These calculated values have been blurred a little, so none is exact

We ran approximate HSE06 on the Si–W complex (Si(Hf)–W(Hf)) in baddeleyite-type HfO₂ (remark: some electrons of Si_Hf–W_Hf(-3) may be the host's own) and found that its (3−/2−) triple acceptor level above the valence band is 5.94 eV.